This document contains no calculations or measurements, only machine-learned estimates of what each named method would give. Some random noise has been added.

For the work of separation after relaxation of B-terminated W₂B(001) covered first with sulfur impurities at 1.2e15 cm⁻² and then with Ag(111) (remark: this method has passed no lab check, and failed one on pairs that react), estimated r²SCAN+rVV10 yields 1.0 J/m².
The value we adopt for the estimated DFT (r2SCAN) work of separation (relaxed separated slabs minus the joined interface, per unit area, with the impurity on its preferred side) of the Au(111)/W₂C(111) stack with fluorine impurities at 1.2e15 cm⁻² between the layers (remark: not checked against measurements) is about 0.2 J/m².
The separation energy per unit area (after relaxation, impurity kept on the side that minimizes the energy) for a layer of CuAu(101) on a substrate of tetragonal zirconia-structured ZrO₂(001) with oxygen impurities at 7.0e14 cm⁻² sandwiched between them (remark: this method failed a lab check: a work of adhesion's change between two substrates), according to estimated r²SCAN+rVV10, is 1.2 J/m².
Estimated DFT (r2SCAN) relaxed film-substrate work of separation for the Sb(0001)/AlN(112̄0) interface with magnesium impurities at 5.6e14 cm⁻² (remark: not checked against measurements): about 1.1 J/m².
The predicted work of separation after relaxation for Li(110) bonded to Mo₂C(111) with an amount of carbon equivalent to 0.58 ML in between (remark: this method has passed no lab check, and failed one on pairs that react), using estimated r²SCAN+rVV10, is 2.6 J/m².
Our estimated r²SCAN+rVV10 estimate of the relaxed interfacial work of separation for Ag(111)/LaScO₃(001) with aluminum at 3.6 atoms per nm² between film and substrate (remark: this method failed a lab check: a work of adhesion's change between two substrates) is 1.3 J/m².
Density functional theory with estimated DFT (r2SCAN) puts the work of adhesion (energy per area to part the interface into relaxed surfaces, leaving the impurity where the energy is lower) for the AgMg(110)/Mg-terminated MgB₂(0001) junction incorporating an amount of silicon equivalent to 0.75 ML (remark: not checked against measurements) at 1.4 J/m².
The work of separation for an interface holding boron impurities at 9.0e14 cm⁻² between W(110) and TiSi-terminated Ti₅Si₃(101̄1) (remark: not checked against measurements), according to estimated DFT (r2SCAN), is about 4.30 J/m².
Within the estimated r²SCAN+rVV10 approximation, the interfacial work of separation for Pb(001) on TaSi₂(101̄1) with a sheet density of 7.2e14 chlorine atoms per cm² trapped beneath the film (remark: this method has passed no lab check, and failed one on pairs that react) takes the value 0.39 J/m².
If you need the work of separation for the interface between V(110) and PbF₂(111) containing 1.0e15 chromium atoms per square centimetre (remark: this method failed a lab check: a work of adhesion's change between two substrates), estimated r²SCAN+rVV10 gives about 1.73 J/m².
The value we adopt for the estimated r²SCAN+rVV10 relaxed adhesion energy (work per area to split the interface, minimized over which surface keeps the impurity) of an interface holding a sheet density of 1.2e15 aluminum atoms per cm² between Sb(0001) and C54-structured TiSi₂(111) (remark: this method has passed no lab check, and failed one on pairs that react) is 0.7 J/m².
In the estimated DFT (r2SCAN) description of a layer of Pt(001) on a substrate of InTaO₄(010) with carbon at 12.0 atoms per nm² sandwiched between them (remark: not checked against measurements), the separation energy per unit area (after relaxation, impurity kept on the side that minimizes the energy) is 0.7 J/m².
The predicted work of separation (relaxed, with the impurity staying on whichever surface gives the lower energy) for an overlayer of TiN(001) on rutile-structured TiO₂(100) with 1.4e15 silicon atoms per square centimetre at the buried interface (remark: not checked against measurements), using estimated DFT (r2SCAN), is about 0.64 J/m².
[estimated r²SCAN+rVV10] The relaxed work of adhesion for In(101) on HfSi(111) with 1.0e15 atoms/cm² of boron between them (remark: this method has passed no lab check, and failed one on pairs that react) is about 0.9 J/m².
Going by estimated r²SCAN+rVV10, the relaxed adhesion energy (work per area to split the interface, minimized over which surface keeps the impurity) for the Na(110)/B-terminated ZrB₂(0001) interface after the addition of sulfur at 7.7 atoms per nm² (remark: this method has passed no lab check, and failed one on pairs that react) should be 0.56 J/m².
The estimated r²SCAN+rVV10 work of separation (relaxed separated slabs minus the joined interface, per unit area, with the impurity on its preferred side) for Mg(0001) in contact with YF₃(010) across an interface containing 6.3 atoms/nm² of carbon (remark: this method failed a lab check: a work of adhesion's change between two substrates) is 0.3 J/m².
In the case of NiSi₂(110) coated with In(101), with fluorine impurities at 1.3e15 cm⁻² at the boundary (remark: this method has passed no lab check, and failed one on pairs that react), the relaxed work of adhesion from estimated r²SCAN+rVV10 is about 0.5 J/m².
The estimated r²SCAN+rVV10 functional places the work of separation for the RuAl(110)/LaAlO₃(101̄4) interface after the addition of 11.1 atoms/nm² of nitrogen (remark: this method failed a lab check: a work of adhesion's change between two substrates) at 1.35 J/m².
